Estimated by a model fitted to DFT

{"compound": "α-quartz SiO2", "space_group": "P3221", "system": "Fe on Si's site next to Zr on Si's site", "method": "ML-hybrid DFT (HSE06)", "Eb for (Fe_Si–Zr_Si)^0 from Fe_Si^0 + Zr_Si^0 (energy cost of separating the pair) [eV]": 0.3}
{"compound": "3C-CSi", "space_group": "F-43m", "system": "(H_i–Cl_C) defect complex", "method": "ML-estimated hybrid DFT (HSE06)", "Eb for (Cl_C–H_i)^4+ from Cl_C^3+ + H_i^+ (energy cost of separating the pair) [eV]": -0.98}
{"compound": "polar orthorhombic HfO2", "system": "migration of the I interstitial, q=-1", "method": "ML-DFT (r2SCAN)", "migration barrier [eV]": 1.16}
{"compound": "GaN", "system": "(Li_Ga–I_N) defect complex", "method": "surrogate hybrid DFT (HSE06)", "Eb for (I_N–Li_Ga)^+ from I_N^2+ + Li_Ga^- (energy cost of separating the pair) [eV]": 2.64}
{"compound": "HfO4Zr", "space_group": "Pc", "system": "(Ti_Hf–As_Zr) defect complex, ordered alloy structure", "method": "ML-hybrid DFT (HSE06)", "Eb for (As_Zr–Ti_Hf)^2+ from As_Zr^+ + Ti_Hf^+ (energy cost of separating the pair) [eV]": 0.28}
{"compound": "theta-Al2O3", "space_group": "C2/m", "system": "(P_O–Ga_Al) defect complex", "method": "ML-hybrid DFT (HSE06)", "Eb for (Ga_Al–P_O)^0 from Ga_Al^0 + P_O^0 (energy cost of separating the pair) [eV]": 0.25}
{"compound": "AlN", "system": "interstitial vanadium paired with a Cl atom occupying a N lattice site", "method": "ML-predicted hybrid DFT (HSE06)", "remark": "shallow levels aren't counted", "ε(4+/3+) − Ev [eV]": 1.97}